cesium magnesium oxide Cs4MgO3 in C222 / ML-r2SCAN+rVV10 / electron effective mass m* 0.48 m0
barium manganese tin selenide Ba2MnSnSe5 in Cmc21 / ML-HSE / predicted energy band gap 0.42 eV
La2O7SbSc in Imma / ML-r2SCAN+U / electron effective mass m* 0.57 m0
TiPtCuZn in F-43m, (100) surface / ML-r²SCAN / vacuum work function 4.42 eV
amorphous Ge56La32Al12 oxynitride with 31% N / ML-r²SCAN (remark: a learned potential made the glass) / predicted E_g (with band tails) 2.98 eV
Cu3Au(111) contact to ML h-BN / ML-r2SCAN+rVV10 / W_ad (unrelaxed) 0.41 J/m2
hafnium nitride Hf5N6 in C2/m / ML-r²SCAN / ΔH_f -1.87 eV atom⁻¹
B3FrH12Sr in P21212, Cr substitutional on Fr (Cr_Fr) / ML-DD-RSH-CAM (remark: further charges may be stable) / (0/−) CTL above the VBM 7.67 eV
C7H5NdO7S in P-1 / ML-r2SCAN, quasi-harmonic to first order / average linear CTE at room temperature (r2SCAN) 12.6 ppm/°C
Hf3TiO8 in I-42m / ML-r²SCAN / predicted energy band gap 4.02 eV
PbCu(SO4)(OH)2 in P21/m / ML-r2SCAN+rVV10 and HSE06 / total (electronic + ionic) dielectric constant 13.9
strontium palladium americium oxide Sr2PdAmO6 in P21/c / ML-r²SCAN / ΔH_f -2.37 eV atom⁻¹
hafnium rhodium germanide HfRhGe in Pnma / ML-r²SCAN / ΔH_f -0.95 eV atom⁻¹
a-SiO2/a-HfO2 interface with Mo–Zr oxide interlayer (cation ratio 75:25) / ML-r²SCAN (remark: a learned potential made the glass; this method failed a lab check; the HfO2 is largely crystalline) / V_th shift -0.212 V
HfSe2(0001) on top of AlInP2(001) [zincblende (100)] / ML-r2SCAN+rVV10 with HSE06 band edges / VBO (film relative to the substrate) -0.46 eV
Al0.625Ga0.375As/InP on GaAs(001) / ML-HSE06 + spin-orbit coupling (remark: this method failed a lab check) / CBO (second layer relative to the first layer) -0.50 eV
Fd-3m YRh2(110) on P63/mmc GaS(0001) / ML-r2SCAN+rVV10 (remark: this method failed a lab check) / interfacial work of separation 1.12 J/m2
Mg2TiV2GaPt12 in Pmm2, (110) surface / ML-r²SCAN / vacuum work function 4.76 eV
a-Ti19.1Y15.4Si2.2O58.2N5.1 / ML-r2SCAN+rVV10 (remark: a learned potential made the glass) / formation energy per atom (E_form) -3.42 eV atom⁻¹
S4SeTe2Y4 in C2/m / ML-r2SCAN and r2SCAN+rVV10 / total (electronic + ionic) dielectric constant 16.1
intermetallic LaEu3Y5Ga8 in Immm, neutral vacancy on the Ga sublattice (V_Ga), Ga-rich / ML-r²SCAN / E_f 1.35 eV
rhodium manganese oxide Rh2Mn3O8 in P63mc / ML-HSE / predicted energy band gap 1.33 eV
intermetallic CaNiPdGa2 (116) surface in I-4m2 / ML-RPBE / DFT-RPBE adsorption energy E_ads of H -0.26 eV
intermetallic RhPtAl2 (331) surface in Fm-3m / ML-GGA-PBEsol / vacuum work function 4.78 eV